Neural-network predictions for known or invented materials (not simulated directly).

[an ML model of a dielectric-dependent hybrid + spin-orbit coupling] sodium tantalate–calcium hafnate heterointerface, coherently strained to (001)-oriented PbZr0.75Ti0.25O3 (remark: this method failed a lab check): valence-band edge of the first layer above that of the second layer = 0.4 eV